Estimates from a network trained on simulations for real and hypothetical materials (not calculations).

La3Mn2Sb3O14 (space group R-3m, No. 166), V_La×, lanthanum-rich environment
functional: ML-r²SCAN+U
change of net moment: 1.82 μB

AgInS2 (space group I-42d), neutral S vacancy, S-rich
functional: ML-r2SCAN meta-GGA
change of net moment: 0.00 μB

ScHf4N4 (space group C2/m, No. 12), V_Hf×, hafnium-rich environment
functional: ML-r2SCAN meta-GGA
change of net moment: 0.00 μB

Cs4KNaAl2F12 (space group R-3m, No. 166), V_Cs×, cesium-rich environment
functional: ML-r²SCAN+U
change of net moment: 1.04 μB